These notes report only estimates from a machine-learned model of what the named methods would give, not calculations or measurements. Some random noise has been added.

The ML-estimated DFT-HSE06 data give the complex binding energy (sum of the two neutral formation energies minus that of the neutral pair) for the first-neighbour pair formed by substitutional Te on the S site and the F-on-S substitution in 1L MoS₂ as 0.24 eV.
The ML-estimated DFT-HSE06 number for the trap binding energy (last interstitial only, all species neutral, positive if trapped) of diamond-cubic germanium (Fd-3m, #227) containing one S atom in an interstitial position attached to a vacant site bordered by three Al in substitutional positions is about 5.7 eV.
ML-estimated DFT-HSE06 total neutral-cluster binding energy for a vacancy whose nearest neighbours include two Te in diamond cubic Si (Fd-3m): about 6.1 eV.
System: Sn on the Si sublattice at the boundary between Si (100) and a film of Sc₅Sn₃ (relaxed from COD 8104090) (remark: an idealized interface); functional: ML-estimated DFT-r2SCAN; solute segregation energy (energy with the dopant at its preferred interface site less that with it in the semiconductor): about -0.74 eV.
Within ML-estimated DFT-HSE06, the binding energy for neutral pair from neutral constituents (isolated defects minus complex) for silicon-site ruthenium neighboring germanium-site zirconium in zinc-blende SiGe (chemically ordered alloy) comes to about 1.22 eV.
For the binding energy (positive if they attract) (between neutral defects) for the (W_Hf–V_Hf) defect complex in hafnium orthosilicate (I4_1/amd), the ML-estimated DFT-HSE06 value is 4.1 eV.
Q: What is the ML-estimated DFT-HSE06 complex binding energy for neutral defects (isolated defects minus complex) for a defect pair of Ti on the Al site and W on the Al site in 2H-aluminum nitride? A: 0.4 eV.
System: one Ti atom in an interstitial position trapped by a complex of one vacancy and three Bi on adjoining lattice sites in germanium (remark: all defects neutral); functional: ML-estimated DFT-HSE06; interstitial-to-cluster binding energy: 1.6 eV.
Going by ML-estimated DFT-HSE06, the binding energy of the complex (positive if bound) for neutral pair from neutral constituents for manganese substituting for lanthanum complexed with hydrogen substituting for oxygen in A-lanthanum sesquioxide should be 0.6 eV.
Going by ML-estimated r2SCAN+rVV10, the work of separation (relaxed, with the impurity staying on whichever surface gives the lower energy) for NiAl (110)/β-YF3-structured YF₃ (010) with 8.4 F atoms per square nanometre between film and substrate (remark: this method failed a lab check: a work of adhesion's change between two substrates) should be 0.48 J m⁻².
Using ML-estimated DFT-r2SCAN, we find that the segregation energy (final minus initial energy as the dopant leaves the semiconductor interior for the best interface site) for an interstitial Ta atom at the interface of Hf₂Si on SiGe (100) (remark: an idealized interface) is -2.41 eV.
The pair binding energy (neutral defects, positive means attraction) obtained with ML-estimated DFT-HSE06 for As on P's site next to interstitial S in zinc-blende InP (F-43m) is 0.3 eV.
ML-estimated DFT-HSE06 puts the binding energy Eb (positive = bound) for neutral defects for a defect pair of O-site As and the Au interstitial in α-quartz GeO₂ (P3₁21, no. 152) at about 1.19 eV.
In this work, the work of separation for Pt (111)/monoclinic tungsten trioxide-structured WO₃ (010) with Cl at an areal density of 13.5 nm^-2 between film and substrate (remark: this method failed a lab check: a work of adhesion's change between two substrates) at the ML-estimated r2SCAN+rVV10 level is 0.4 J m⁻².
The ML-estimated DFT-r2SCAN result for the film-substrate work of separation (including relaxation, with the impurity remaining on the surface where it is more stable) of Ru (0001) bonded to fluorite-structured SrF₂ (110) with C at 0.80 monolayer coverage in between (remark: not checked against measurements) is about 0.1 J m⁻².
The ML-estimated DFT-HSE06 functional places the binding energy (positive if they attract) (between neutral defects) for the Hf(i)–Ta(Ge) complex in zinc-blende SiGe (F-43m, no. 216, compositionally ordered alloy) at 1.6 eV.
